Surrogate-model predictions for materials that may not exist.

monoclinic Ba$_3$Al$_2$P$_4$O$_{16}$ (space group P2$_1$/c) was studied in ML-r2SCAN meta-GGA, where its mean electron effective mass equals 0.52 m_e.
the interface of SiGe (Ge fraction 0.3125) with SiGe (Ge fraction 0.1875), (110) orientation, at the in-plane lattice constant of Ge was studied in ML-HSE06 with spin–orbit coupling (remark: this method failed a lab check), where its electron barrier from the first layer into the second equals -0.08 eV.